* HgCo2F6 (P4_2/mnm), at a temperature of 300 K: ML-r2SCAN+U monoisotopic lattice thermal conductivity 3.2 W m-1 K-1
* Zr2ZnIn3 (Imm2): ML-r2SCAN shear elastic modulus 55 GPa
* MgHfSi3O9 (P-1), (01-1) surface: ML-r2SCAN surface energy σ 1.19 J/m^2
* Ca2Zn17 (R-3m): ML-r2SCAN ΔEf -0.21 eV/atom
* a-(Si0.53Zr0.47)O2: ML-r2SCAN+rVV10 (remark: a learned potential made the glass) Young's modulus (Y) 85 GPa
* β-Ga1.75In0.25O3/β-In0.5Al0.5GaO3 heterojunction on a (010) β-AlGaO3 substrate: an ML model of a dielectric-dependent hybrid + SOC (remark: this method failed a lab check) VBM of the first layer relative to the second layer -0.26 eV
* Al2FeRu3O12 (P4_2/mnm): ML-r2SCAN ΔEf -1.75 eV/atom
* a-Pb-Hf-O (cation ratio Pb:Hf = 67:33): ML-r2SCAN (remark: a learned potential made the glass) zero-frequency dielectric constant 21.0
* LaAgBiO (P4/nmm): ML-r2SCAN plasma frequency 3.96 eV
* CrSiTe3 bilayer: ML-r2SCAN+rVV10 (remark: this method failed a lab check) W_sep 0.274 J/m^2
* a-(Sn0.49Si0.31Ge0.2)O2: ML-r2SCAN+rVV10 (remark: a learned potential made the glass) Young's modulus (Y) 80 GPa
* amorphous Ge56Si25Y19 oxide: ML-r2SCAN (remark: a learned potential made the glass) zero-frequency dielectric constant 7.9
* Mn4NiAu (Pm-3m): ML-r2SCAN+rVV10 shear elastic modulus 63 GPa
* Cs2Nb2ZrTe6 (C2/m): ML-r2SCAN+rVV10 ΔEf -0.90 eV/atom
* AlCd4GaAu2Se4S4 (P-1): ML-r2SCAN ΔEf -0.64 eV/atom
* RbCd(NO2)3 (R3), (3-1-21) surface: ML-r2SCAN+rVV10 E_vac − E_VBM 5.69 eV